Surrogate-model predictions

Compound; Theory; Remark; Work of separation W_sep [J/m2]
Pnma PdSi(111) on Fd-3m Si(111); estimated r²SCAN+rVV10; this method failed a lab check: work of separation; 2.5
P-6m2 WC(11-20) on Pm-3m TbMg(110); estimated r²SCAN+rVV10; -; 3.2
cubic ScPd3(111)/trigonal SnS2(0001) interface; estimated r²SCAN+rVV10; this method failed a lab check: work of separation; 1.5
Au(001)/orthorhombic perovskite-type YAlO3(010); estimated r²SCAN+rVV10; this method failed a lab check: a work of adhesion's change between two substrates; 1.6
Ce(111)/orthorhombic perovskite-type LaInO3(010); estimated r²SCAN+rVV10; this method failed a lab check: a work of adhesion's change between two substrates; 3.8
trigonal CaMg2Bi2(0001)/rhombohedral AlF3(0001) interface; estimated r²SCAN+rVV10; -; 1.1